Properties predicted by machine learning for known or invented materials

We ran ML-r²SCAN+U shifted to the HSE06 gap on NiSe2O6 (Pmn21) and found that its efficiency of an ideal solar cell 0.5 μm thick by direct absorption is 0.2 %.